The following values are all machine-learning estimates of the named functional's results, rather than calculations or measurements. Some random noise has been added.

For a system consisting of Ag on B's site next to H on As's site in cubic BAs (F-43m), the ML-predicted HSE06 binding energy of the complex for neutral pair from neutral constituents (positive = bound) is 3.09 eV.
The ML-predicted r2SCAN+rVV10 result for the impurity-modified work of separation of Ag (111) on HfO2 (111) (baddeleyite structure) with 8.2 atoms/nm² of F trapped beneath the film (remark: this method failed a lab check: a work of adhesion's change between two substrates) is 1.79 J m⁻².
ML-predicted HSE06 | the nitrogen-sodium pair (N<sub>P</sub>–Na<sub>i</sub>) in gallium phosphide | binding energy (positive if they attract) (between neutral defects) | 0.1 eV
For the pair binding energy for neutral pair from neutral constituents (energy cost of separating the pair) for the (B(i)–B(i)) defect complex in diamond (carbon), the ML-predicted HSE06 value is about 4.8 eV.
In the case of the S–S complex (S_N–S_N) in alpha-GaN, the binding energy (positive if they attract) (between neutral defects) from ML-predicted HSE06 is 0.39 eV.
The binding energy of the complex (positive means attraction) for neutral pair from neutral constituents that ML-predicted HSE06 assigns to a complex of a vacancy on the Zn sublattice and interstitial Hf (V_Zn–Hf_i) in cubic ZnS is 6.9 eV.
The ML-predicted HSE06 data give the binding energy Eb (positive if bound) for neutral pair from neutral constituents for the Zrᵢ–Cl_O center in quartz-type germanium dioxide as -0.5 eV.
For one N atom in an interstitial position at the interface that Si (001) forms with amorphous Al2Ti2O7 (remark: an idealized interface; a learned potential made the glass), we find the ML-predicted r2SCAN segregation energy (best interface site versus semiconductor bulk, negative values favour pile-up) to be -0.9 eV.
The predicted minimum segregation energy (interface minus semiconductor interior, at the most favourable site) for a single Al interstitial at the interface between TiAl3 (D022) and Si (001) (remark: an idealized interface), using ML-predicted r2SCAN, is about -1.4 eV.
ML-predicted HSE06 | a S–Mn defect pair (S_{Si}–Mn_{Si}) in Si | binding energy E_b (> 0 is attractive) for neutral defects | 2.5 eV
ML-predicted r2SCAN puts the work of separation (relaxed separated slabs minus the joined interface, per unit area, with the impurity on its preferred side) for Pt (001) on LiCl (001) (rock salt structure) with C at 0.38 monolayer coverage between them (remark: not checked against measurements) at about 0.21 J m⁻².
